Q: What does ML-PBEsol give for Fe19Ge12 [#5]?
A: The phonon-limited resistivity at 300 K is 111 μΩ cm.

Q: What does ML-r2SCAN give for NbNiSi [Pnma]?
A: The phonon-limited resistivity at 300 K is 54 μΩ cm.

Task: estimate the ML-r2SCAN result for Ti3SiN [Cmcm].
Answer: phonon-limited resistivity at 300 K 28.0 μΩ cm

Q: What does ML-r2SCAN give for Ta4C2SbP [#187]?
A: The phonon-limited resistivity at 300 K is 25.9 μΩ cm.

Task: estimate the ML-r2SCAN result for Zn9Ni [#160].
Answer: phonon-limited resistivity at 300 K 9.3 μΩ cm

Q: What does ML-r2SCAN give for BiAuCa [#194]?
A: The phonon-limited resistivity at 300 K is 64 μΩ cm.

Q: What does ML-r2SCAN give for In5Cd2Mg5 [#12]?
A: The phonon-limited resistivity at 300 K is 11.7 μΩ cm.

Q: What does ML-PBEsol+SOC give for AuCa [#63]?
A: The phonon-limited resistivity at 300 K is 15.6 μΩ cm.

Task: estimate the ML-r2SCAN result for TbPMg [#187].
Answer: phonon-limited resistivity at 300 K 30.5 μΩ cm

Task: estimate the ML-PBEsol result for MnGe [P63/mmc].
Answer: phonon-limited resistivity at 300 K 20.6 μΩ cm

Q: What does ML-PBEsol give for Ho5As10Rh10C3N2 [#38]?
A: The phonon-limited resistivity at 300 K is 102 μΩ cm.

Task: estimate the ML-PBEsol+SOC result for Sc6AsS3 [C2/m].
Answer: phonon-limited resistivity at 300 K 87 μΩ cm

Task: estimate the ML-PBEsol+SOC result for Ba2Pd5Pt5 [I-42m].
Answer: phonon-limited resistivity at 300 K 41.8 μΩ cm

Task: estimate the ML-PBEsol result for Al3Sc3As3Se2 [#1].
Answer: phonon-limited resistivity at 300 K 32.0 μΩ cm

Task: estimate the ML-r2SCAN result for LaC6 [#194].
Answer: phonon-limited resistivity at 300 K 16.9 μΩ cm

Q: What does ML-r2SCAN give for Pd3Si [#221]?
A: The phonon-limited resistivity at 300 K is 39.6 μΩ cm.

Q: What does ML-PBEsol+SOC give for TcAs2 [#142]?
A: The phonon-limited resistivity at 300 K is 86 μΩ cm.

Q: What does ML-PBEsol+SOC give for BaLaCu3Si3Ir2 [#146]?
A: The phonon-limited resistivity at 300 K is 47 μΩ cm.

Q: What does ML-r2SCAN give for Mn4Fe2Ga3 [P-3m1]?
A: The phonon-limited resistivity at 300 K is 28.6 μΩ cm.

Task: estimate the ML-r2SCAN result for Y5SbSe4 [#71].
Answer: phonon-limited resistivity at 300 K 39.1 μΩ cm

Q: What does ML-PBEsol give for LaY3Si4 [Pmm2]?
A: The phonon-limited resistivity at 300 K is 35.5 μΩ cm.

Q: What does ML-r2SCAN give for Co5Cr2TaGe4 [#164]?
A: The phonon-limited resistivity at 300 K is 78 μΩ cm.

Q: What does ML-PBEsol give for MnBa12As3O2 [#14]?
A: The phonon-limited resistivity at 300 K is 191 μΩ cm.

Task: estimate the ML-r2SCAN result for Al2Rh2Mg [#127].
Answer: phonon-limited resistivity at 300 K 13.3 μΩ cm

Q: What does ML-r2SCAN give for Pt3U7 [#186]?
A: The phonon-limited resistivity at 300 K is 240 μΩ cm.

Q: What does ML-r2SCAN give for Ir2MoGaZr2 [#74]?
A: The phonon-limited resistivity at 300 K is 53 μΩ cm.

Task: estimate the ML-r2SCAN result for Ag2Ru3Ba [#191].
Answer: phonon-limited resistivity at 300 K 39.5 μΩ cm

Task: estimate the ML-r2SCAN result for TaB2 [P6/mmm].
Answer: phonon-limited resistivity at 300 K 10.9 μΩ cm

Task: estimate the ML-r2SCAN result for Ca2As2Pd [#13].
Answer: phonon-limited resistivity at 300 K 80 μΩ cm

Q: What does ML-PBEsol+SOC give for Ca3La [#221]?
A: The phonon-limited resistivity at 300 K is 58 μΩ cm.

Q: What does ML-r2SCAN give for Si7C8P [#216]?
A: The phonon-limited resistivity at 300 K is 11.7 μΩ cm.

Q: What does ML-r2SCAN give for Ni7Ge7Pt5Rh5 [#12]?
A: The phonon-limited resistivity at 300 K is 43.8 μΩ cm.